Machine-learning estimates (not simulated directly)

We ran ML-r2SCAN with HSE06 band edges on the SiGe(110)/cobalt distannide interface (remark: this method failed a lab check) and found that its n-type Schottky barrier height is 0.76 eV.

We ran ML-r2SCAN with HSE06 band edges on YB2 on CdZnTe2(001) (remark: this method failed a lab check) and found that its n-type Schottky barrier height is 0.50 eV.

When the zinc oxide (0001)/dizirconium silicide interface is calculated with ML-r2SCAN with HSE06 band edges (remark: this method failed a lab check), the n-type Schottky barrier height is -0.54 eV.

When ErAu on ZnSe(110) is calculated with ML-r2SCAN with HSE06 band edges (remark: this method failed a lab check; 4f levels left out), the n-type Schottky barrier height is 0.38 eV.